Estimates, from a fitted model

# ML-estimated band gap [eV]; ML-estimated formation enthalpy [eV per atom]; ML-estimated Debye temperature θ_D [K]; ML-estimated melting temperature [K]
NaAgIn1.9Al0.1GeS6 | 2.66 -0.71 220 1060
Bi3 C1 K3 O19 Zr6 | 3.51 -2.74 402 1693
Ca5Nb5O16 | 2.56 -3.14 546 2072
In2.8Ga1.2Se3 | 0.92 -0.49 201 849
Al1 B1 N2 | 6.08 -1.38 1147 1915
Al0.9In0.1As0.56Sb0.44 | 1.59 -0.40 317 1360
Cs0.98H0.02F | 9.72 -2.86 166 910
Ag1 Sc1 Te2 | 0.79 -0.92 184 1322